We used a machine-learned model to estimate what the named method would give for every value below; these are not calculations or measurements. Some random noise has been added.

The surrogate HSE06 functional places the binding energy (positive if they attract) (between neutral defects) for the Zn(i)-P(F) complex in fluorite calcium difluoride at 4.84 eV.
This section concerns the complex formed by a vacant S site and Te incorporated on the S sublattice (VS–TeS) in 2H-moly disulfide, whose binding energy of the complex (energy released on pairing) for neutral pair from neutral constituents in surrogate HSE06 is 0.5 eV.
As for interstitial Li next to interstitial Zn in anatase TiO2 (I41/amd), the binding energy for neutral pair from neutral constituents (energy released on pairing) with surrogate HSE06 comes out at 0.51 eV.
Checked the surrogate HSE06 pair binding energy (isolated defects minus complex) for neutral pair from neutral constituents for a pair made of substitutional Mo on the Cd site and the Zr interstitial in zinc-blende cadmium telluride and got 2.0 eV.
Going by surrogate HSE06, the binding energy for neutral defects (energy released on pairing) for a silver–fluorine defect pair (Ag$_\text{Sn}$–F$_\text{O}$) in rutile tin dioxide should be 2.31 eV.
Applied to the In_B-Na_B associate in h-boron nitride, surrogate HSE06 gives the pairing energy for neutral pair from neutral constituents (positive means attraction) as 2.0 eV.
The surrogate HSE06 value of the E_b (energy released on pairing) for neutral defects for the Va_Sc–Nb_Sc complex in C-type Sc2O3 is 6.08 eV.
As for the tellurium–iron complex (TeO–FeTi) in rutile (TiO2), the complex binding energy (neutral defects, energy released on pairing) with surrogate HSE06 comes out at 1.7 eV.
When Ag on Hf's site next to Ba on Si's site in HfSiO4 (I41/amd) is treated with surrogate HSE06, the association energy (neutral defects, isolated defects minus complex) is about 0.70 eV.
